formula  space group  functional  plasma frequency [eV]
La2Ni4PdAs3  P-4m2  ML-r2SCAN meta-GGA  3.1
Si2HfGa9  P4/mmm  ML-r2SCAN meta-GGA  7.4
Sr5Y5Co32Si8Ge8  Pnnm  ML-r2SCAN meta-GGA  1.6
ZrCu2Ge2  Cmc2_1  ML-r2SCAN meta-GGA  3.1
Sr5MgAg2  I4/mcm  ML-r2SCAN meta-GGA  2.4
Ca2Pt4Sb3  I-4m2  ML-r2SCAN meta-GGA  3.3
Au8As3PTe4  R-3m  ML-r2SCAN meta-GGA  5.6
Sr2Zn3InGe4  P-4m2  ML-r2SCAN meta-GGA  4.9